Surrogate-model predictions for known or invented materials.

ML-r2SCAN run on Mg₂Zr₁₅ScTlFe₃ (space group R3m), neutral missing magnesium atom, Mg-rich growth conditions finished: E_f = 1.7 eV
ML-r2SCAN run on Li₃AgNp₂S₆ (space group C2/m), neutral missing sulfur atom, S-rich growth conditions finished: E_f = 2.5 eV
ML-r2SCAN run on CaCu₄O₃ (space group Pmma), neutral missing oxygen atom, O-rich growth conditions finished: E_f = 3.1 eV
ML-r2SCAN run on SiBi₉Ir₈PdO₃₈ (space group P4̄m2), neutral missing oxygen atom, O-rich growth conditions finished: E_f = 0.4 eV
ML-r2SCAN run on Sr₃Cu₄Tc₂O₉ (space group Cmme), neutral missing oxygen atom, O-rich growth conditions finished: E_f = 3.7 eV
ML-r2SCAN+rVV10 run on BaPtTe2 (space group P4/mbm), neutral Ba vacancy, Ba-rich finished: E_f = 5.4 eV
ML-r2SCAN+rVV10 run on KBeInF₄ (space group Pban), neutral missing potassium atom, K-rich growth conditions finished: E_f = 4.6 eV
ML-r2SCAN run on CuSi (space group P213), neutral Cu vacancy, Cu-rich finished: E_f = 0.2 eV
ML-r2SCAN run on MgAlBO₄ (space group I4₁/a), neutral missing oxygen atom, O-rich growth conditions finished: E_f = 6.7 eV
ML-r2SCAN run on Eu₄AuO₆ (space group R3̄c), neutral missing oxygen atom, O-rich growth conditions finished: E_f = 3.2 eV
ML-r2SCAN run on Ti₂PdCu (space group P4/mmm), neutral missing copper atom, Cu-rich growth conditions finished: E_f = 1.5 eV
ML-r2SCAN run on Mn₂HfO₆ (space group P4₂/mnm), neutral missing oxygen atom, O-rich growth conditions finished: E_f = 2.9 eV